compound & symmetry & case & method & migration barrier [eV] \\
\hline
Ba₄SrSi₄O₁₃ & P2₁, No. 4 & Ba diffusion via vacancies, ion charge: 2, path: the easiest & ML-r2SCAN on a learned potential's paths & 1.21 \\
WAlCN & Pnnm, No. 58 & C diffusion via vacancies, ion charge: 3, path: the easiest & ML-r2SCAN on a learned potential's paths & 3.24 \\
BaScNbGe₄O₁₃ & P2₁, No. 4 & Sc diffusion via vacancies, ion charge: 3, path: the easiest & ML-r2SCAN on a learned potential's paths & 2.36 \\
Pt₃Po₄ & R3̄m, No. 166 & Po diffusion via vacancies, path: the easiest & ML-r2SCAN+rVV10 on a learned potential's paths & 1.37 \\
Ti₃Co₂Si₃ & Cmcm, No. 63 & Co hopping between interstitial positions, path: the easiest & ML-r2SCAN on a learned potential's paths & 1.16 \\
AlHfN₂ & P4/mmm, No. 123 & N diffusion via vacancies, path: the easiest & ML-r2SCAN on a learned potential's paths & 2.11 \\
Ag₃SbS₄ & P4̄3n, No. 218 & Ag diffusion via vacancies, ion charge: 1, path: the easiest & ML-HSE06 on a learned potential's paths & 0.26 \\
BaTa₂O₆ (barium metatantalate) & Pbam, No. 55 & Ba diffusion via vacancies, ion charge: 2, path: the easiest & ML-r2SCAN on a learned potential's paths & 3.22 \\
CuInS2 & I-42d & Cu migration by the vacancy mechanism, charge: 1, path: the easiest & ML-HSE06 on a learned potential's paths & 1.17 \\
HfSi₂ (hafnium disilicide) & Cmcm, No. 63 & Si hopping between interstitial positions, path: the easiest & ML-r2SCAN on a learned potential's paths & 0.73 \\
Fe3CuAl4 & I4/mmm & Cu migration by the interstitial mechanism, path: the easiest & ML-r2SCAN on a learned potential's paths & 0.37 \\
BaTi4O9 & Pmmn & Ba migration by the interstitial mechanism, charge: 2, path: the easiest & ML-HSE06 on a learned potential's paths & 3.30 \\
C9H7BrN2O & P21/c & Br migration by the vacancy mechanism, charge: 2, path: the easiest & ML-r2SCAN+rVV10 on a learned potential's paths & 0.97 \\
Ni3Pd2Cu & C2/m & Ni migration by the vacancy mechanism, path: the easiest & ML-r2SCAN on a learned potential's paths & 0.96 \\
ordered Hf₀.₅Zr₀.₅O₂ & C2/m, No. 12 & Hf diffusion via vacancies, ion charge: 2, path: the easiest & ML-r2SCAN on a learned potential's paths & 2.50 \\
MgGeO₃ (magnesium metagermanate) & C2/c, No. 15 & Mg hopping between interstitial positions, ion charge: 2, path: the easiest & ML-HSE06 on a learned potential's paths & 0.86 \\